# A fitted model's guesses (not calculations)

Calculations on rhombohedral MoGa₆Al₇Sb₆As₇Br in R3, no. 146 with ML-r2SCAN+rVV10 yield a magnetic energy difference ΔE = E_other − EFM (lowest-energy other order) of -1 meV per magnetic atom.

With ML-r2SCAN+U, we obtain for V4Cr2GaO14 in Imm2 a magnetic energy difference ΔE = E_other − EFM (lowest-energy other order) of -1 meV per magnetic atom.

With ML-r2SCAN, we obtain for trigonal Y₃Hf₅Mn₁₂Si₄O₉ in P3m1, no. 156 a magnetic energy difference ΔE = E_other − EFM (lowest-energy other order) of -155 meV per magnetic atom.

With ML-r2SCAN, we obtain for monoclinic NaIrO₄ in P2₁/c, no. 14 a magnetic energy difference ΔE = E_other − EFM (lowest-energy other order) of -23 meV per magnetic atom.